Machine-learning estimates, not calculations

Q: What does ML-HSE06 give for B on C's site next to interstitial Na in 4H-SiC?
A: The binding energy for all-neutral constituents is 3.39 eV.

Task: estimate the ML-predicted HSE06 result for a complex of cadmium replacing a silicon atom and a scandium atom occupying a silicon site in α-quartz SiO2.
Answer: pair binding energy (Cd_Si(+1) + Sc_Si(0) → Cd_Si–Sc_Si(+1)) 1.37 eV

Task: estimate the ML-predicted HSE06 result for Cd on Hf's site next to In on Hf's site in monoclinic HfO2.
Answer: charge-neutral pair binding energy 0.77 eV

Q: What does surrogate r2SCAN give for vanadium migration by the interstitial mechanism in CaF2 [Fm-3m] (fluorite-type, charge +3)?
A: The migration barrier is 2.28 eV.